These calculated values have been blurred a little, so none is exact

Within approximate DFT-HSE06, Pt migration by the interstitial mechanism in YF3 (Pnma) (orthorhombic, charge 0) is found to have an E_m along [0 1 0] of 1.04 eV.
Within approximate DFT-r2SCAN, Cu migration by the vacancy mechanism in Mo (Im-3m) (bcc, on Mo's site, paired with a vacancy of Mo) is found to have a 3D migration barrier of 1.05 eV.
Ge migration by the vacancy mechanism in TiSi2 (Fddd) (C54, on Ti's site, paired with a vacancy of Ti) was studied in approximate DFT-r2SCAN, where its E_m along [1 0 -1] equals 2.95 eV.
Ca_i diffusion in ordered ferroelectric HfZrO4 (q=+2) was studied in approximate DFT-r2SCAN (remark: r2SCAN's barrier changed by +0.34 eV from the smaller supercell to the larger, so it may not be converged in the cell's size), where its E_m along [1 0 0] equals 1.99 eV.
Ag_i diffusion in diamond-cubic Ge (q=+1) was studied in approximate DFT-r2SCAN, where its 3D migration barrier equals 0.58 eV.
Pt_i diffusion in zinc-blende ZnTe (q=0) was studied in approximate DFT-r2SCAN, where its 3D migration barrier equals 1.04 eV.
Within approximate DFT-HSE06, diffusion of scandium-site zinc via scandium vacancies in bixbyite Sc2O3 (q=-4) (remark: The guest and the vacancy have formal charges of one sign, so they may repel, and be kept together only by the definition) is found to have a 3D migration barrier of 2.43 eV.
In migration by the vacancy mechanism in HfO2 (P21/c) (monoclinic, on Hf's site, paired with a vacancy of Hf, charge -5) was studied in approximate DFT-r2SCAN (remark: The guest and the vacancy have formal charges of one sign, so they may repel, and be kept together only by the definition), where its E_m along [0 0 1] equals 2.81 eV.